ML estimates for possibly hypothetical materials (not calculations)

We ran ML-r²SCAN on Cr2IrHf (space group Cmcm, orthorhombic) and found that its cohesive energy per atom with spin-orbit coupling (SOC) is 5.31 eV per atom.
When Ta4FeCo (space group I422) is calculated with ML-r²SCAN, the cohesive energy per atom with spin-orbit coupling (SOC) is 6.68 eV per atom.
We ran ML-r²SCAN+rVV10 on RhAuTe4 (space group P2/m, monoclinic) and found that its cohesive energy per atom with spin-orbit coupling (SOC) is 3.33 eV per atom.
We ran ML-r²SCAN on Ni13ZnVMn14Li7 (space group R-3m, rhombohedral) and found that its cohesive energy per atom with spin-orbit coupling (SOC) is 3.53 eV per atom.